Neural-network predictions for materials that may not exist (not simulated directly):

[ML-DFT-r2SCAN] Nb2MnGaC (space group P4/mmm): formation enthalpy = -0.32 eV/atom
[ML-DFT-HSE06] Cu3Ti3S8 (space group R-3m): estimated band-gap energy = 0.00 eV
[ML-r2SCAN+rVV10] amorphous (TeO2)0.662(B2O3)0.25(TiO2)0.088 (remark: a learned potential made the glass): energy of formation = -1.72 eV/atom
[ML-DFT-r2SCAN] Ga3Nb12AsO36 (space group Cm), at a temperature of 300 K: κ_L (isotopically pure) = 2.86 W/mK
[ML-DFT-r2SCAN] CuLu2O4 (space group C2/c), (010) surface: ionisation energy = 5.30 eV
[ML-DFT-r2SCAN] RuZn2 (100) surface (space group I41/amd): vacuum work function = 4.41 eV
[ML-DFT-r2SCAN] Zn2SnAs (space group Pmmn): shear modulus G = 29.2 GPa
[ML-r2SCAN+rVV10] Re(0001) deposited on NaCl(001) (rock salt structure) (remark: this method failed a lab check): ideal work of separation (W_sep) = 0.44 J/m2
[ML-r2SCAN+rVV10] CsScSi3C2Se4 (space group Pmm2): shear modulus G = 28.3 GPa
[ML-r2SCAN+rVV10 with HSE06 band edges] Cd(0001) on AlF3(01−12) (rhombohedral trifluoride structure): n-type barrier height = 1.32 eV
[ML-DFT-r2SCAN] YZn2In2N (space group P4mm): shear modulus G = 30.5 GPa
[ML-DFT-r2SCAN] MgTi3Co4 (space group R-3m): formation enthalpy = -0.31 eV/atom
[ML-DFT-r2SCAN] Hf6Nb3Si4Mo2Ru5 (space group P63/mmc): Drude plasma energy ħΩ_p = 2.19 eV
[ML-r2SCAN with HSE06's shift] amorphous Hf35Zr29B18Ti18 oxide (remark: a learned potential made the glass; this method failed a lab check): estimated Tauc bandgap E_g = 4.40 eV
[ML-DFT-r2SCAN] amorphous (Y2O3)0.393(SiO2)0.571(Sc2O3)0.036 (remark: a learned potential made the glass): estimated band gap including tail states = 4.54 eV
[ML-DFT-r2SCAN] In5Ga5H2Se16 (space group P-4): r2SCAN-BTE orientationally averaged lattice thermal conductivity at 300 K in the isotopically pure limit = 2.01 W/mK